# Values estimated by a neural network for real and hypothetical materials (not simulated directly)

When MgCdPdO4 (space group Imma) is calculated with ML-DFT-r2SCAN, the average linear thermal expansivity at T = 300 K is 5.9 ppm/K.
We ran ML-r²SCAN on a learned potential's paths on migration of the C vacancy in Zr7CN8 (space group P-1) (ion charge: 3, path: the easiest) and found that its migration energy ΔE_m is 3.23 eV.
When the junction between LaSc0.5In0.5O3 and LaScO3 grown on SrZrO3(001) is calculated with an ML model of a dielectric-dependent hybrid+SOC (remark: this method failed a lab check), the E_v(LaSc0.5In0.5O3) - E_v(LaScO3) is 0.01 eV.
When the (010) surface of Na4Ca12Sc3Se19 (space group Immm) is calculated with ML-r²SCAN+rVV10, the γ_surf is 0.56 J/m2.
We ran ML-DFT-HSE06 on the Na3Sr2BiO6(010) surface (space group Fddd) (from the bulk band edges) and found that its ionization energy is 5.40 eV.
We ran ML-DFT-r2SCAN on the (100) surface plane of Ca (calcium metal) (space group Fm-3m) and found that its γ_surf is 0.50 J/m2.
We ran ML-r²SCAN+rVV10 with HSE06 band edges on Al(111) bonded to ZrO2(111) (baddeleyite type) and found that its barrier height Φ_Bn is 0.95 eV.
We ran ML-DFT-r2SCAN on amorphous Sb53Al47 oxide (remark: a learned potential made the glass) and found that its estimated E_g including tail states is 2.79 eV.
We ran ML-DFT-r2SCAN on AuMgCo2 (space group P21/m) and found that its ΔE_f is -0.07 eV/atom.
We ran an ML model of the study of adsorption in HSE06 (starting from r²SCAN's structures) on the Co2Ga2Ge(0001) surface (space group P-3m1) and found that its E_ad of F using HSE06 is -0.52 eV.
When CaLa7Ge8Te24 (space group C2/m) is calculated with ML-r²SCAN+rVV10, the shear modulus G is 11.3 GPa.
We ran ML-r²SCAN+rVV10 with HSE06 band edges on Fm-3m Li2Se(111) on F-43m AlP(110) and found that its E_v(Li2Se) - E_v(AlP) is -0.04 eV.
We ran ML-DFT-r2SCAN on amorphous Ge34Sb16Te42Se8 (remark: a learned potential made the glass) and found that its low-frequency dielectric constant is 35.7.
We ran ML-DFT-r2SCAN on LuOs/a-HfO2 (remark: a learned potential made the glass; this method failed a lab check) and found that its effective work function is 3.41 eV.
We ran ML-r²SCAN+U on BaFeO3 (space group Cmcm) (remark: without LO-TO splitting) and found that its highest Γ-point phonon frequency is 755 cm⁻¹.
We ran ML-DFT-HSE06 on the (100) surface of Gd2BeB2O7 (space group P-421m) (from the bulk band edges) and found that its ionization energy is 6.83 eV.